Estimated by a model fitted to DFT

Compound; Space group; System; Method; Result
wurtzite GaN; -; cobalt in an interstitial position next to a nitrogen vacancy; estimated HSE06; association energy for V_N^{+1} + Co_i^{+2} -> (V_N–Co_i)^{+3} (positive = bound) -0.33 eV
monoclinic HfO2; P21/c; N on O's site next to interstitial K; surrogate HSE06; association energy for N_O^{+1} + K_i^{+1} -> (N_O–K_i)^{+2} (positive = bound) 0.07 eV
monoclinic Ga2O3; -; lithium in an interstitial position next to arsenic substituting for gallium; ML-predicted HSE06; association energy for As_Ga^{0} + Li_i^{+1} -> (As_Ga–Li_i)^{+1} (positive = bound) 0.19 eV
diamond cubic Si; Fd-3m; Se on Si's site next to interstitial Co; ML-predicted HSE06; association energy for neutral pair from neutral constituents (positive = bound) 0.63 eV
ordered Hf0.5Zr0.5O2; Pc; lanthanum substituting for hafnium next to gallium substituting for hafnium, ordered alloy structure; estimated HSE06; association energy for Ga_Hf^{0} + La_Hf^{0} -> (Ga_Hf–La_Hf)^{0} (positive = bound) 1.11 eV
theta-Al2O3; C2/m; manganese in an interstitial position next to potassium substituting for aluminum; ML-predicted HSE06; association energy for neutral pair from neutral constituents (positive = bound) 6.47 eV
α-quartz GeO2; P3121; Mg on Ge's site next to interstitial N; ML-estimated HSE06; association energy for neutral pair from neutral constituents (positive = bound) 3.15 eV
h-BN; P6_3/mmc; iron substituting for boron next to fluorine substituting for nitrogen; surrogate HSE06; association energy for neutral pair from neutral constituents (positive = bound) 3.22 eV
zinc-blende SiC; -; silicon self-interstitial next to indium substituting for silicon; ML-HSE06; association energy for In_Si^{-1} + Si_i^{+2} -> (In_Si–Si_i)^{+1} (positive = bound) 1.28 eV
zinc-blende GaAs; F-43m; Te on As's site next to interstitial Cl; estimated HSE06; association energy for neutral pair from neutral constituents (positive = bound) 1.14 eV
quartz (SiO2); P3_221; nitrogen in an interstitial position next to arsenic substituting for silicon; surrogate HSE06; association energy for Fermi energy at the valence band edge (positive = bound) -2.21 eV
m-ZrO2; -; fluorine substituting for oxygen next to boron substituting for zirconium; ML-predicted HSE06; association energy for B_Zr^{-2} + F_O^{0} -> (B_Zr–F_O)^{-2} (positive = bound) 1.03 eV
hafnon (HfSiO4); -; sodium substituting for hafnium next to beryllium substituting for silicon; estimated HSE06; association energy for Fermi energy at mid-gap (positive = bound) -2.09 eV
rutile (TiO2); -; hydrogen in an interstitial position next to lanthanum substituting for titanium; ML-HSE06; association energy for La_Ti^{0} + H_i^{+1} -> (La_Ti–H_i)^{+1} (positive = bound) 0.05 eV